All values below are estimates from a machine-learned model of what the named method would give, not calculations or measurements. Some random noise has been added.

This section concerns an extra W atom between lattice sites at the buried interface of Sc3CoC4 (relaxed from COD 4109719)-covered SiGe(001) (remark: an idealized interface), whose segregation energy (energy change on moving the dopant from inside the semiconductor to its most stable interface site) in ML-predicted r2SCAN is -2.27 eV.
Our ML-predicted r2SCAN+rVV10 estimate of the relaxed film-substrate work of separation for Pt(001) on Si3N4(0001) (β-silicon nitride structure) with a sheet density of 1.1e15 Cl atoms per cm² where the two meet (remark: this method failed its lab check) is 1.39 J/m2.
In this work, the pair binding strength (energy by which the neutral pair lies below its separate neutral constituents) for Ge occupying one Si site paired with one Ru atom in an interstitial position at nearest-neighbour distance in silicon at the ML-predicted HSE06 level is about 0.4 eV.
The entry for the interface between Ir(001) and zircon-type YVO4(100) containing Zr at a coverage of 0.67 ML (remark: not checked against measurements) records the ML-predicted r2SCAN relaxed work of separation (cost per unit area of detaching the film, with the impurity on the more favourable face) as about 1.5 J/m².
The segregation energy for an extra O atom between lattice sites at the interface of ErSi on Ge(001) (remark: an idealized interface), according to ML-predicted r2SCAN, is -2.69 eV.
The binding energy obtained with ML-predicted HSE06 for one La atom in place of a host Cd atom immediately neighbouring the Cd monovacancy in CdTe (remark: all defects neutral) is about 1.5 eV.
Result for Pd(001) on Sr-ended orthorhombic perovskite-type SrSnO3(010) with F at 0.89 monolayer coverage where the two meet (remark: not checked against measurements), ML-predicted r2SCAN level, work of adhesion (energy per area to part the interface into relaxed surfaces, leaving the impurity where the energy is lower): 1.5 J/m2.
Based on ML-predicted r2SCAN, the relaxed work of separation (impurity left on the energetically preferred surface) for the Pt(111)/VN(001) (rock salt structure) stack with 6.5 atoms of F per square nanometre between the layers (remark: not checked against measurements) is estimated at 0.1 J/m2.
ML-predicted HSE06 predicts the trap binding energy (last interstitial only, all species neutral, positive if trapped) for a vacant site bordered by four Se in substitutional positions in germanium with W at an interstitial site attached to be 1.5 eV.
The ML-predicted HSE06 number for the binding energy (cost of moving the two defects far apart, all species neutral) of the nearest-neighbour configuration of Ru occupying one Si site and substitutional F on the Si site in Si is about 2.5 eV.
This section concerns a single B interstitial in the interfacial region of Pd5In3/Ge(001) (remark: an idealized interface), whose interfacial segregation energy (energy at the preferred interface site, taking the semiconductor interior as zero) in ML-predicted r2SCAN is about -2.9 eV.
Within the ML-predicted HSE06 approximation, the neutral-interstitial binding energy for Si (Fd-3m) containing an extra C atom between lattice sites attached to a vacancy whose nearest neighbours include four Be takes the value about 2.3 eV.
The ML-predicted HSE06 number for the attachment energy (one extra neutral interstitial joining a neutral cluster, positive if bound) of an extra Zr atom between lattice sites trapped by the vacancy-dopant cluster BV in Ge (Fd-3m) is about 3.9 eV.
ML-predicted r2SCAN+rVV10 interfacial work of separation (both surfaces relaxed, impurity retained by the one that binds it more strongly) for the Pd(001)/ZnO(10-10) (wurtzite structure) interface after the addition of N at a coverage of 0.91 ML (remark: this method failed a lab check: a work of adhesion's change between two substrates): 0.6 J/m².
Estimated neutral-pair binding energy (positive when the pair is more stable than its separate neutral parts) for Si containing P on a host lattice site and an extra Mo atom between lattice sites as nearest neighbours (ML-predicted HSE06): 0.3 eV.
Method: ML-predicted HSE06; property: neutral-pair binding energy; structure: monoclinic HfO2 with the Hf monovacancy sitting right next to Bi on the Hf sublattice; value: 3.0 eV.
Within ML-predicted HSE06, the binding energy (separated minus paired, all defects neutral) for a single Zr interstitial adjacent to Ru on the Ge sublattice in Ge (Fd-3m) comes to about 2.01 eV.
